# Predictions of a model fitted to DFT for real and hypothetical materials (not simulated directly)

ML-r2SCAN run on ScSi/InGaAs2(110) interface finished: interface energy = -0.16 J/m²